# Predictions of a model fitted to DFT for materials that may not exist (not first-principles results)

formula & symmetry & case & theory & remark & result \\
\hline
glassy Ge$_{6}$As$_{14}$S$_{80}$ & - & - & ML-r2SCAN with HSE06's shift & a learned potential made the glass; this method failed a lab check & predicted E$_{Tauc}$ 2.3 eV \\
RbSn$_{4}$Sb$_{2}$As & P4/mmm & - & ML-HSE06 & - & predicted bandgap 0.0 eV \\
KScGeTe$_{3}$ & P2$_{1}$/m & - & ML-HSE06 & - & ε$_{inf}$ 9 \\
NiRh$_{3}$Be$_{16}$Ir$_{4}$ intermetallic & P3m1 & - & ML-r2SCAN & - & intrinsic resistivity at 300 K 14 μΩ·cm \\
IrSn$_{2}$–Ga$_{2}$AsSb(001) interface & - & - & ML-r2SCAN & - & specific interfacial energy 0.8 J/m2 \\
CaInIO$_{6}$ & P312 & - & ML-r2SCAN & - & hole effective mass 8 mₑ \\
CdTe(BO$_{3}$)$_{2}$ & R$\bar{3}$ & neutral oxygen monovacancy, oxygen chemical potential at its upper limit & ML-HSE06 & - & energy of formation 4.4 eV \\
monolayer BiOBr on NiSi2(111) & - & - & ML-r2SCAN+rVV10 & - & unrelaxed work of separation W$_{sep}$ 0.3 J/m2 \\
Ge–ZnSe$_{0.3125}$S$_{0.6875}$ heterointerface (substrate: MgS$_{0.875}$Se$_{0.125}$(110)) & - & - & ML-HSE06 + SOC & this method failed a lab check & valence band lineup (Ge measured from ZnS$_{0.6875}$Se$_{0.3125}$) 1.8 eV \\
Sr$_{4}$CoGeO$_{8}$ & Cmmm & - & ML-r2SCAN+U & - & conduction-band effective mass 10 mₑ \\
glassy Si$_{37}$S$_{63}$ & - & - & ML-r2SCAN+D3 & a learned potential made the glass & predicted band gap excluding tail states 3.0 eV \\
YCuTeSe (100) & P2$_{1}$/c & - & ML-r2SCAN+rVV10 & - & specific surface energy 0.6 J/m2 \\
Zr$_{4}$Ni$_{11}$Ge$_{2}$P$_{3}$ & P4/mmm & - & ML-HSE06 & - & predicted bandgap 0.0 eV \\
I41/amd NbBO4(110) on Pnma BaCO3(001) & - & - & ML-r2SCAN+rVV10 & this method failed a lab check & interfacial work of separation 0.3 J/m2 \\
HfTiC & P-62m & (20-21) surface & ML-r2SCAN & - & vacuum work function 3.7 eV \\
Al7Zn7Si8IrSe10 & P3m1 & - & ML-r2SCAN+rVV10 & - & hole effective mass 0.6 mₑ \\